Rough figures, taken from calculations and perturbed at random

We ran approximate HSE06 on gallium-site manganese adjacent to a hydrogen interstitial in GaN and found that its pairing energy for Mn_{Ga}⁻¹ + H_{i}⁺¹ -> (Mn_{Ga}-H_{i})⁰ (positive if bound) is 1.26 eV.
We ran approximate HSE06 on an oxygen substitutional adjacent to a tin substitutional in diamond (C) and found that its pairing energy for O_{C}⁺² + Sn_{C}⁰ -> (O_{C}-Sn_{C})⁺² (positive if bound) is 2.48 eV.
We ran approximate HSE06 on lanthanum-site calcium adjacent to aluminum-site silicon in rhombohedral perovskite LaAlO3 and found that its pairing energy for Ca_{La}⁻¹ + Si_{Al}⁺¹ -> (Ca_{La}-Si_{Al})⁰ (positive if bound) is 0.12 eV.
We ran approximate HSE06 on an arsenic substitutional adjacent to an antimony substitutional in Si and found that its pairing energy for As_{Si}⁺¹ + Sb_{Si}⁺¹ -> (As_{Si}-Sb_{Si})⁺² (positive if bound) is -0.94 eV.
When C on O's site next to C on O's site in monoclinic HfO2 (space group P21/c) is calculated with approximate HSE06 (remark: C_O–C_O(+6) may not be converged; a level of C_O–C_O may be missing), the pairing energy for C_{O}⁺³ + C_{O}⁺³ -> (C_{O}-C_{O})⁺⁶ (positive if bound) is 2.27 eV.
When strontium-site lanthanum adjacent to a missing oxygen atom in tetragonal SrTiO3 is calculated with approximate HSE06 (remark: sensitive to the host's soft mode; the perfect host can distort, which the reference lacks), the pairing energy for Fermi energy at the conduction band edge (positive if bound) is -0.23 eV.
We ran approximate HSE06 on silicon-site aluminum adjacent to hafnium-site titanium in HfSiO4 (space group I41/amd, No. 141) and found that its pairing energy for Al_{Si}⁻¹ + Ti_{Hf}⁻² -> (Al_{Si}-Ti_{Hf})⁻³ (positive if bound) is -0.65 eV.
We ran approximate HSE06 on silicon-site vanadium adjacent to a hydrogen interstitial in 4H-SiC (space group P63mc, No. 186) and found that its pairing energy for neutral defects (positive if bound) is 1.72 eV.
When oxygen-site nitrogen adjacent to a missing zinc atom in ZnO is calculated with approximate HSE06 (remark: N_O–v_Zn can rearrange into a lower defect), the pairing energy for neutral defects (positive if bound) is 2.47 eV.
We ran approximate HSE06 on magnesium-site sodium adjacent to a hydrogen interstitial in MgO and found that its pairing energy for Na_{Mg}⁻¹ + H_{i}⁺¹ -> (Na_{Mg}-H_{i})⁰ (positive if bound) is 0.67 eV.
We ran approximate HSE06 on oxygen-site nitrogen adjacent to a hydrogen interstitial in cubic Y2O3 and found that its pairing energy for N_{O}⁺³ + H_{i}⁺¹ -> (N_{O}-H_{i})⁺⁴ (positive if bound) is -0.39 eV.
When Mg on Al's site next to Y on Al's site in α-Al2O3 (space group R-3c) is calculated with approximate HSE06, the pairing energy for Mg_{Al}⁰ + Y_{Al}⁰ -> (Mg_{Al}-Y_{Al})⁰ (positive if bound) is 0.97 eV.
We ran approximate HSE06 on Si on Ga's site next to Si on Ga's site in CuAu-I ordered InGaAs2 (space group P-4m2) (an ordered alloy) (remark: Si_Ga–Si_Ga(+2) can rearrange into a lower defect) and found that its pairing energy for Fermi energy at mid-gap (positive if bound) is -0.37 eV.
We ran approximate HSE06 on In on Ga's site next to Mg on Ga's site in beta-Ga2O3 (space group C2/m) and found that its pairing energy for In_{Ga}⁰ + Mg_{Ga}⁰ -> (In_{Ga}-Mg_{Ga})⁰ (positive if bound) is -0.26 eV.
We ran approximate HSE06 on silicon-site aluminum adjacent to silicon-site germanium in beta-Si3N4 (space group P63/m, No. 176) and found that its pairing energy for neutral defects (positive if bound) is 0.14 eV.
We ran approximate HSE06 on silicon-site tin adjacent to silicon-site tin in alpha-quartz SiO2 (space group P3221, No. 154) and found that its pairing energy for Sn_{Si}⁰ + Sn_{Si}⁰ -> (Sn_{Si}-Sn_{Si})⁰ (positive if bound) is -0.53 eV.
We ran approximate HSE06 on S on N's site next to a vacancy of N in BN (space group F-43m) (remark: S_N–v_N(0) can rearrange into a lower defect; S_N–v_N can rearrange into a lower defect; v_N can rearrange into a lower defect) and found that its pairing energy for neutral defects (positive if bound) is 3.08 eV.
When oxygen-site nitrogen adjacent to a missing scandium atom in C-type Sc2O3 is calculated with approximate HSE06, the pairing energy for N_{O}⁰ + v_{Sc}⁰ -> (N_{O}-v_{Sc})⁰ (positive if bound) is 4.25 eV.
When gallium-site zinc adjacent to a missing gallium atom in GaAs is calculated with approximate HSE06 (remark: Zn_Ga–v_Ga can rearrange into a lower defect; v_Ga can rearrange into a lower defect), the pairing energy for Fermi energy at mid-gap (positive if bound) is -0.44 eV.
We ran approximate HSE06 on silicon-site aluminum adjacent to nitrogen-site carbon in sinoite (Si2N2O) and found that its pairing energy for neutral defects (positive if bound) is 0.04 eV.
We ran approximate HSE06 on hafnium-site gallium adjacent to hafnium-site magnesium in HfZrO4 (space group Pc, No. 7) (ordered alloy phase) (remark: some electrons of Ga_Hf–Mg_Hf(-5) may be the host's own; Ga_Hf–Mg_Hf(-5) may not be converged; the host may rearrange around Ga_Hf–Mg_Hf(-5); some electrons of Ga_Hf(-3) may be the host's own; the host may rearrange around Ga_Hf(-3)) and found that its pairing energy for Fermi energy at the conduction band edge (positive if bound) is -0.61 eV.
We ran approximate HSE06 on C on Si's site next to C on Si's site in zinc-blende SiGe (space group F-43m) (an ordered alloy) (remark: C_Si–C_Si can rearrange into a lower defect; C_Si(0) can rearrange into a lower defect) and found that its pairing energy for Fermi energy at the valence band edge (positive if bound) is 0.16 eV.
When gallium-site aluminum adjacent to zinc-site aluminum in InGaZnO4 (space group P2/m, No. 10) (ordered alloy phase) is calculated with approximate HSE06, the pairing energy for Fermi energy at the valence band edge (positive if bound) is 0.02 eV.
When germanium-site arsenic adjacent to a missing oxygen atom in rutile GeO2 (space group P42/mnm, No. 136) is calculated with approximate HSE06, the pairing energy for Fermi energy at the valence band edge (positive if bound) is -0.78 eV.